Estimates, from a fitted model

For each compound: ML-estimated electron affinity [eV]; ML-estimated band gap [electron-volts]; ML-estimated heat conductivity [W/(m K)]
PCS = 3.32, 3.01, 6.6
orthorhombic CsSnS2 (No. 62) = 2.39, 2.51, 0.8
LiCd2GaO4 = 4.58, 3.11, 8
gold(III) iodide = 4.72, 1.00, 0.71
O4H3HgI2N2 = 3.63, 3.06, 0.8
CuH12C4N8F2 = 4.08, 3.52, 1.8
Zn9Hg2Se3S8 = 3.98, 2.30, 1.8
NaI0.98O0.02 = 1.17, 5.57, 1.4
CH6NSiI3 = 2.98, 2.77, 1.2